Estimates, from a fitted model

Co8Al3Ta (RT): ML-estimated bulk modulus = 160 GPa
OK so Rb2SCl6 has an ML-estimated formation enthalpy of -1.23 eV/atom.
Typical value at room temperature, ML-estimated band gap energy of Li0.8Zn0.2Ge1.63Ga0.37N3: 3.09 eV
One useful number: MoTa2B4 [#71] has an ML-estimated polycrystalline Young's modulus of 545 GPa.
If I recall correctly, Pb0.33Sn0.67Te has an ML-estimated optical dielectric constant of 50.
CuCeAgSe3 / ML-estimated fundamental band gap / 1.3 electron-volts
Chapter 3 focuses on BiNa3S3 (#160), with an ML-estimated hardness of 1.4 GPa.
The ML-estimated E_g of Mn2Ag2Se3 is usually quoted as 1.0 eV.
# ML-estimated Youngs modulus of Ta2.37Mn0.63: 303 GPa
The ML-estimated band gap E_g of Ga0.3Sb1.7Se2.73S0.27 is close to 1.11 eV.
The ML-estimated fundamental gap of Cs0.6K0.4MnSb (#129) is roughly 0.9 electron volts.
MnTiZrSi2C | ML-estimated formation enthalpy | -0.80 eV per atom